AlNb3Gd5NO15 (Pbca) / ML-r2SCAN (remark: without LO-TO splitting) / top optical phonon: 879 cm-1
LuScO3 (lutetium scandate) (Pnma) / ML-HSE06 (remark: without LO-TO splitting) / top optical phonon: 679 cm-1
SnGd2O4 (Ama2) / ML-r2SCAN (remark: without LO-TO splitting) / top optical phonon: 612 cm-1
ordered Cs0.5Li0.5NH2TeO3 (P-1) / ML-r2SCAN (remark: without LO-TO splitting) / top optical phonon: 3685 cm-1
Na8LaCoPPtO12 (C2) / ML-r2SCAN+U (remark: without LO-TO splitting) / top optical phonon: 819 cm-1
Ga3In2P3Te3 (Pmm2) / ML-r2SCAN (remark: without LO-TO splitting) / top optical phonon: 346 cm-1
BaIn2(As2O7)2 (R-3c) / ML-r2SCAN (remark: without LO-TO splitting) / top optical phonon: 963 cm-1
Na2P·5H2O (Cmcm) / ML-r2SCAN+rVV10 (remark: without LO-TO splitting) / top optical phonon: 3730 cm-1
Nb2YLaSe8 (Pnma) / ML-r2SCAN (remark: without LO-TO splitting) / top optical phonon: 283 cm-1
InCoKCl6 (C2) / ML-r2SCAN+U+rVV10 (remark: without LO-TO splitting) / top optical phonon: 286 cm-1
Sn12TeMo3O24 (Pc) / ML-r2SCAN+rVV10 (remark: without LO-TO splitting) / top optical phonon: 775 cm-1
La6Gd2O11 (P-3m1) / ML-r2SCAN (remark: without LO-TO splitting) / top optical phonon: 517 cm-1
Gd8Te9Mo3O48 (R3) / ML-HSE06 (remark: without LO-TO splitting) / top optical phonon: 916 cm-1
Si2HfO6 (P2_13) / ML-r2SCAN (remark: without LO-TO splitting) / top optical phonon: 1185 cm-1
MgS2O3 (I-4c2) / ML-r2SCAN (remark: without LO-TO splitting) / top optical phonon: 1049 cm-1
Th3Ba4O10 (Pbca) / ML-r2SCANh (remark: without LO-TO splitting) / top optical phonon: 654 cm-1
PuNiPb2O8 (Cmmm) / ML-r2SCAN+U (remark: without LO-TO splitting) / top optical phonon: 696 cm-1
GaCsO2 (Pna2_1) / ML-r2SCAN (remark: without LO-TO splitting) / top optical phonon: 764 cm-1
MnF4 (manganese tetrafluoride) (Fdd2) / ML-r2SCAN (remark: without LO-TO splitting) / top optical phonon: 759 cm-1
Ba3Si2B6O16 (P-1) / ML-r2SCAN+rVV10 (remark: without LO-TO splitting) / top optical phonon: 1383 cm-1
Na3AsS3 (P213) / ML-HSEsol (remark: without LO-TO splitting) / top optical phonon: 376 cm-1
HgSrTe2 (R3m) / ML-r2SCAN+rVV10 (remark: without LO-TO splitting) / top optical phonon: 146 cm-1
ScCuCe2S5 (Cmc2_1) / ML-r2SCAN (remark: without LO-TO splitting) / top optical phonon: 350 cm-1
WZnRa2O6 (Fm-3m) / ML-r2SCAN (remark: without LO-TO splitting) / top optical phonon: 789 cm-1